Machine-learning estimates, not calculations

## α-Al2O3, Cl on O's site next to interstitial Mn
ML-HSE06 results
remark: shallow levels aren't counted
transition level above valence band (+4/+3): 1.37 eV

## polar orthorhombic HfO2, substitutional Ta on the Hf sublattice paired with an extra, interstitial Cu atom
ML-HSE06 results
remark: shallow levels aren't counted
transition level above valence band (+2/+1): 4.37 eV

## diamond cubic Si, Bi on Si's site next to Pd on Si's site
estimated HSE06 results
remark: shallow levels aren't counted
(0/-1) level measured from the valence band maximum: 0.88 eV